Estimates, from a fitted model

tetragonal Br1 Gd1 Lu2 S4 (P4/mmm, tetragonal) (room temperature) — ML-estimated lattice constant c: 2.40 nm
Correction: the ML-estimated mean atomic volume of B1 O7 P1 Pb3 is 13.7 Å³.
At room temperature, orthorhombic Al2Si0.935O4.408F1.43H0.57 (Pnma, orthorhombic) has an ML-estimated polycrystalline bulk modulus of 170 gigapascals.
Inset: Br6 Cs2 K1 Y1; ML-estimated volume per atom = 39.3 Å³ per atom.
The ML-estimated electron affinity of Ag3 Rb5 Se2 Te2 (room temperature) is 1.82 electronvolts.
Ge2 La1 is characterized by a room-temperature ML-estimated Debye θ of 228 K.
The reference value for the ML-estimated band-gap energy of H9B5SeC5O is 3.69 electronvolts.
The ML-estimated refractive index of monoclinic Na2 O12 P2 V2 Zn1 (P2_1/c, monoclinic) is close to 1.84.
We take the ML-estimated Debye temperature of Co1 Mn1 N1 to be 485 K.
The room-temperature ML-estimated thermal conductivity of CrOF is 12.4 W/m·K.
Lab notebook, p. 12: In0.6Ga0.4Sb, ML-estimated band gap = 0.01 electron-volts
Moreover, As2GaRb3 has an ML-estimated Debye temperature of 150 K.